Estimates, from a fitted model

For each compound: ML-estimated fundamental band gap [electron volts]; ML-estimated heat of formation [eV/atom]
Ca2MgAs2 1.74 -1.19
CsTi0.21W1.79O6 3.29 -2.35
Rb0.75K0.25Zn2BBr2O3 5.88 -1.98
NaLa2PS10 2.81 -1.21
IrS1.95Se0.05 0.89 -0.48
ZnCo2I4 2.28 -0.42
AgAsBa3MgP2 1.15 -1.08
Cu2O0.9N0.1 2.33 -0.50
Rb2HfI3.14Br2.86 2.76 -1.63
AgMgN0.9O0.1 1.42 -0.43
Cs2Ge0.01Ti0.99Ag2S4 2.45 -1.13
RbCeCdSe3 2.32 -1.59
Si1.84Ge0.16N2O 6.02 -1.78
MnV2Te4 0.42 -0.53
EuGeHgS4 2.35 -1.04
La2Ga4O9 4.33 -2.78